These calculated values have been blurred a little, so none is exact.

The table lists the approximate HSE06 hybrid DFT metastable (2+/+) charge transition level above the VBM for S_O–Mg_Hf in monoclinic HfO₂ as about 3.35 eV.
The entry for F_N–B_Ga in GaN records the approximate r2SCAN meta-GGA metastable (+/0) charge transition level above the VBM as about 1.7 eV.
As for the point defect Hᵢ in h-BN, the metastable (+/0) charge transition level above the VBM with approximate PBE0 comes out at 3.52 eV.
According to approximate PBE0, the metastable (2+/+) charge transition level above the VBM for F_O–F_O in MgO equals about 6.06 eV.
What does approximate PBE0 give for the metastable (0/-) charge transition level above the VBM of C on O's site in monoclinic HfO2 (P21/c)? 3.33 eV.
The entry for Ga_Al–Ga_Al in sapphire (Al₂O₃) records the approximate HSE06 hybrid DFT metastable (0/-) charge transition level above the VBM as about 7.58 eV.
Here the metastable (0/-) charge transition level above the VBM for the point defect Hᵢ in β-Si₃N₄ (P6₃/m) is given by approximate HSE06 hybrid DFT as about 3.36 eV.
System: V_O–V_O in α-quartz GeO₂ (remark: v_O–v_O(+2) may not be converged); functional: approximate HSE06 hybrid DFT; metastable (3+/2+) charge transition level above the VBM: 2.14 eV.
We report the approximate HSE06 hybrid DFT metastable (3+/2+) charge transition level above the VBM for N on O's site next to Nb on Hf's site in monoclinic HfO2 (P21/c) as 1.47 eV.
Note on Si on Zr's site next to a vacancy of Zr in monoclinic ZrO2 (P21/c) (remark: the host may rearrange around Si_Zr–v_Zr(0)): metastable (0/-) charge transition level above the VBM with approximate r2SCAN meta-GGA is 1.20 eV.
Property: metastable (0/-) charge transition level above the VBM; system: As on Si's site next to C on Si's site in alpha-quartz SiO2 (P3221) (remark: the host may rearrange around As_Si–C_Si(-1)); approximate r2SCAN meta-GGA value: 2.9 eV.
Approximate r2SCAN meta-GGA metastable (3-/4-) charge transition level above the VBM for Ge_Y–F_O in C-type Y₂O₃ (remark: some electrons of F_O–Ge_Y(-4) may be the host's own; the host may rearrange around F_O–Ge_Y(-4)): 4.3 eV.
The metastable (-/2-) charge transition level above the VBM that approximate HSE06 hybrid DFT assigns to V_Al–N_O in α-Al₂O₃ (remark: N_O–v_Al can rearrange into a lower defect) is about 3.27 eV.
Using approximate r2SCAN meta-GGA, we find that the metastable (4+/3+) charge transition level above the VBM for Cl_O–C_O in β-Ga₂O₃ (C2/m) is 1.0 eV.
We report the approximate PBE0 metastable (5+/4+) charge transition level above the VBM for Hᵢ–N_O in rutile GeO₂ (remark: N_O–H_i(+4) may not be converged) as 0.68 eV.
